Surrogate-model predictions

formula, theory, remark, work of separation [J/m²]
P-6m2 NbN(10-10) on P63/mmc MgMoN2(10-12), ML-predicted r2SCAN+rVV10, this method failed a lab check: work of separation, 2
tetragonal FePt(100) on a monoclinic Ga₂Se₃(010) substrate, ML-predicted r2SCAN+rVV10, this method failed a lab check: work of separation, 1.68
Pnma Ni3B(010) on Fm-3m Co2MnSi(110), ML-predicted r2SCAN+rVV10, -, 4.44
β-BeO₂H₂(011) on a cubic GaAs(111)B substrate, ML-predicted r2SCAN+rVV10, -, 0.35
cubic Tl₂PtCl₆(111) on a rhombohedral TlErS₂(0001) substrate, ML-predicted r2SCAN+rVV10, -, 0.24
Fm-3m YSe(100) on Pnma SrHfO3(010), ML-predicted r2SCAN+rVV10, this method failed a lab check: work of separation, 1.45
monoclinic Pt₃Si(110) on a trigonal La₂O₂S(0001) substrate, ML-predicted r2SCAN+rVV10, this method failed a lab check: work of separation, 1.35
CuZn(110)/HfN(110), ML-predicted r2SCAN+rVV10, "this method has passed no lab check, and failed one on pairs that react", 2.76
rhombohedral RbErS₂(0001) on a monoclinic PbTi₃O₇(001) substrate, ML-predicted r2SCAN+rVV10, -, 0.69
trigonal MgO₂H₂(0001) on an orthorhombic PtF₄(100) substrate, ML-predicted r2SCAN+rVV10, -, 1.04
P41212 SiO2(100) on Fm-3m LuN(100), ML-predicted r2SCAN+rVV10, -, 2.28
P212121 BaSiO3(001) on P-3m1 MgO2H2(0001), ML-predicted r2SCAN+rVV10, -, 0.7
C40 TaGe₂(0001) on a cubic MgPd(111) substrate, ML-predicted r2SCAN+rVV10, -, 2.84
orthorhombic ZrTe₅(010) on a TiSi₂(001) (Fddd) substrate, ML-predicted r2SCAN+rVV10, -, 0.86
Fm-3m VN(100) on R-3m CdCN2(11-20), ML-predicted r2SCAN+rVV10, this method failed a lab check: work of separation, 1.03
trigonal ZrTe₂(0001) on a tetragonal KInTe₂(110) substrate, ML-predicted r2SCAN+rVV10, this method failed a lab check: work of separation, 0.23
Cmcm ScGe2(010) on Fdd2 Sr3P4(100), ML-predicted r2SCAN+rVV10, this method failed a lab check: work of separation, 1.37
fcc Rh(110) on a CsCl-type LiTl(100) substrate, ML-predicted r2SCAN+rVV10, -, 3
I4/mmm NbGa3(001) on Fm-3m Ni(111), ML-predicted r2SCAN+rVV10, -, 3.86
cubic TiRu(110) on an orthorhombic CaCl₂(010) substrate, ML-predicted r2SCAN+rVV10, this method failed a lab check: work of separation, 0.95
α-W(111) on a cubic LaN(100) substrate, ML-predicted r2SCAN+rVV10, this method failed a lab check: work of separation, 2.87
Al₃Sc(111)/Co-terminated CoSi(111), ML-predicted r2SCAN+rVV10, "this method has passed no lab check, and failed one on pairs that react", 2.99
hexagonal Zr(0001) on a cubic AlP(100) substrate, ML-predicted r2SCAN+rVV10, this method failed a lab check: work of separation, 2.97
Re(0001)/4H-structured SiC(11−20), ML-predicted r2SCAN+rVV10, this method failed its lab check, 4.03